Machine-learning estimates, not calculations

a R-3c Zr3O(0001)/P63/mmc LiO(0001) junction was studied in surrogate r²SCAN+rVV10 (remark: this method failed a lab check: work of separation), where its work of separation equals 11.33 J/m².
a Pm-3m HfRu(111)/P63/mmc Al5C3N(0001) junction was studied in surrogate r²SCAN+rVV10 (remark: this method failed a lab check: work of separation), where its work of separation equals 2.45 J/m².
P63/mmc Re(10-10) on P-421c Pd4S(110) was studied in surrogate r²SCAN+rVV10, where its work of separation equals 4.22 J/m².
Within surrogate r²SCAN+rVV10, an I4/mmm SrGa4(103)/P-3m1 BaMg2P2(10-11) junction (remark: this method failed a lab check: work of separation) is found to have a work of separation of 1.06 J/m².
a Fm-3m TiN(100)/P4/nmm NdSF(001) junction was studied in surrogate r²SCAN+rVV10 (remark: this method failed a lab check: work of separation), where its work of separation equals 0.83 J/m².
a Pm-3m YZn(100)/Fd-3m Si(100) junction was studied in surrogate r²SCAN+rVV10 (remark: this method failed a lab check: work of separation), where its work of separation equals 2.83 J/m².
Within surrogate r²SCAN+rVV10, a P6/mmm ThNi2(10-11)/I-42m V3S(101) junction is found to have a work of separation of 3.21 J/m².
a Fd-3m MgAl2O4(100)/Fm-3m RbF(100) junction was studied in surrogate r²SCAN+rVV10, where its work of separation equals 0.92 J/m².